Surrogate-model predictions

Within surrogate r2SCAN+rVV10, Pt$_5$Se$_4$(001)/NbIr$_3$(100) is found to have a work of separation of 2.95 J/m².

Within surrogate r2SCAN+rVV10, P41212 MgAs4(101) on P21/c La2Si2O7(001) is found to have a work of separation of 0.97 J/m².